Estimates for ideal, clean interfaces

aluminum(100) on top of SrTiN2(001) | estimated r²SCAN+rVV10 (remark: this method failed a lab check: work of separation) | work of separation 1.21 J/m²
Hf2Te(100) on top of cubic cadmium sulfide (110) | estimated r²SCAN+rVV10 (remark: this method failed a lab check: work of separation) | work of separation 1.32 J/m²
P63/mmc Co(0001) on P4/nmm ZrSiS(001) | estimated r²SCAN+rVV10 | work of separation 1.76 J/m²
bcc tungsten(110) on top of ferroelectric orthorhombic zirconia(100) | estimated r²SCAN+rVV10 (remark: this method failed a lab check: work of separation) | work of separation 2.12 J/m²
iron(111) on top of indium monoselenide (0001) [P-6m2] | estimated r²SCAN+rVV10 (remark: this method failed a lab check: work of separation) | work of separation 1.49 J/m²
lithium metasilicate-type lithium metasilicate (100)–Cu3Au(111) interface | estimated r²SCAN+rVV10 (remark: this method failed a lab check: a work of adhesion's change between two substrates) | work of separation 0.56 J/m²
P63/mmc PtSn(10-10) on Fm-3m Pt(111) | estimated r²SCAN+rVV10 | work of separation 2.76 J/m²
bcc tungsten(110) on top of CaMg2Sb2(0001) | estimated r²SCAN+rVV10 (remark: this method failed a lab check: work of separation) | work of separation 1.88 J/m²
titanium trialuminide (001) on top of hexagonal gallium nitride (11-20) | estimated r²SCAN+rVV10 (remark: this method failed a lab check: work of separation) | work of separation 3.05 J/m²
BaNb7O9(001) on top of chromium dioxide (100) | estimated r²SCAN+rVV10 | work of separation 1.93 J/m²
osmium diphosphide (010) on top of cubic carbon(110) | estimated r²SCAN+rVV10 | work of separation 3.21 J/m²
Fe2P-type palladium silicide (10−11)–lanthanum(111) interface | estimated r²SCAN+rVV10 (remark: this method has passed no lab check, and failed one on pairs that react) | work of separation 3.03 J/m²
barium triselenide (100) on top of lanthanum phosphide (100) | estimated r²SCAN+rVV10 | work of separation 0.96 J/m²
I4/mcm Ni2B(110) on F-43m BP(110) | estimated r²SCAN+rVV10 (remark: this method failed a lab check: work of separation) | work of separation 3.11 J/m²
rock salt-type magnesium oxide (001)–lead(111) interface | estimated r²SCAN+rVV10 (remark: this method failed a lab check: a work of adhesion's change between two substrates) | work of separation 0.43 J/m²
sodium magnesium fluoride (101) on top of rubidium trisulfide (010) | estimated r²SCAN+rVV10 | work of separation 0.68 J/m²
dinickel silicide (101) on top of lanthanum vanadate (010) | estimated r²SCAN+rVV10 (remark: this method failed a lab check: work of separation) | work of separation 1.01 J/m²
copper germanium sulfide (010) on top of NaRhO2(10-14) | estimated r²SCAN+rVV10 | work of separation 1.33 J/m²
Zr-terminated orthorhombic perovskite-type strontium zirconate (010)–cobalt(0001) interface | estimated r²SCAN+rVV10 (remark: this method failed a lab check: a work of adhesion's change between two substrates) | work of separation 1.55 J/m²
I41md TaAs(001) on P6/mmm ZrB2(11-20) | estimated r²SCAN+rVV10 | work of separation 5.11 J/m²
Pm-3n Nb3Te(111) on R-3m YOF(01-12) | estimated r²SCAN+rVV10 (remark: this method failed a lab check: work of separation) | work of separation 1.58 J/m²
Fm-3m NaCl(100) on I-43m Ca4Al6O13(100) | estimated r²SCAN+rVV10 | work of separation 0.62 J/m²
P213 PdGa(100) on Pca21 ZrO2(100) | estimated r²SCAN+rVV10 (remark: this method failed a lab check: work of separation) | work of separation 1.12 J/m²
P6/mmm MgB2(0001) on Fm-3m ZrO2(111) | estimated r²SCAN+rVV10 (remark: this method failed a lab check: work of separation) | work of separation 1.24 J/m²